Estimated by a model fitted to DFT

R3m BaTiO3(11-20) on Pbcm CaNb2O4(100) by ML-r2SCAN+rVV10 => work of separation 1.05 J/m²
P-62m Pd2Si(0001) on I4/mmm CaO2(001) by ML-r2SCAN+rVV10 (remark: this method failed a lab check: work of separation) => work of separation 1.88 J/m²
B2 TiRe (111) on a fcc Al (111) substrate by ML-r2SCAN+rVV10 => work of separation 4.7 J/m²
hexagonal NbN (10-10) on a cubic Sc3InN (110) substrate by ML-r2SCAN+rVV10 => work of separation 2.45 J/m²
tetragonal CoPt (100) on a tetragonal SnO2 (110) substrate by ML-r2SCAN+rVV10 (remark: this method failed a lab check: work of separation) => work of separation 1.59 J/m²
hexagonal MnAs (10-10) on a tetragonal TiGa3 (112) substrate by ML-r2SCAN+rVV10 => work of separation 1.75 J/m²
I41/amd TbVO4(110) on F-43m CuI(110) by ML-r2SCAN+rVV10 => work of separation 0.37 J/m²
monoclinic Pt6Si5 (001) on a monoclinic Ni3Sn4 (20-1) substrate by ML-r2SCAN+rVV10 => work of separation 2.55 J/m²